ML estimates for real and hypothetical materials (not first-principles results)

When the (001) surface of Ir6SiGa4Al (P21) is calculated with ML-r2SCAN meta-GGA, the surface energy per unit area is 1.67 J/m^2.
When Th3SnC3 (C2/m) is calculated with ML-HSE06 hybrid DFT, the estimated bandgap is 0.00 eV.
We ran ML-r2SCAN+rVV10 with HSE06 band edges on an oxygen antisite on the sulfur site in Ba2OS (R-3m) (remark: further charges may be stable) and found that its trap level Et − Ev (+/0) is 0.39 eV.
We ran ML-r2SCAN+rVV10 on a (102)-oriented surface of CdHfAs2 (I-42d) (from the bulk band edges) and found that its IP is 5.20 eV.
We ran ML-r2SCAN meta-GGA on KGaSi (P63/mmc) and found that its orientation-averaged linear expansion coefficient α(300 K) is 16.8 ×10⁻⁶ K⁻¹.
When Ti at infinite dilution in bcc Hf is calculated with ML-r2SCAN meta-GGA, the solution energy E_sol (elemental solute reference) is 0.32 eV.
We ran ML-r2SCAN meta-GGA on Ba2GeSe (Cmcm) and found that its bare plasma frequency ωpl is 1.48 eV.
When amorphous Si54Mg33Sr13 oxide is calculated with ML-r2SCAN meta-GGA (remark: a learned potential made the glass), the energy of formation per atom is -3.00 eV atom⁻¹.
When SrGa(CS3)2 (R-3) is calculated with ML-r2SCAN meta-GGA (remark: without LO-TO splitting), the maximum zone-center phonon frequency (no LO-TO splitting) is 935 1/cm.
We ran an ML model of the study of a defect (r2SCAN, against HSE06's band edges) on a hydrogen interstitial defect in Sc2Si2O7 (Fd-3m) (remark: further charges may be stable) and found that its defect formation energy for a midgap Fermi level, minimized over the allowed atomic chemical potentials is 1.81 eV.
When RbTaV2O8 (Pnma) is calculated with ML-r2SCAN meta-GGA, the effective mass of electrons is 2.01 mₑ.
When V3Si on 3C-SiC(110) is calculated with ML-r2SCAN meta-GGA, the interfacial energy is 2.13 J/m^2.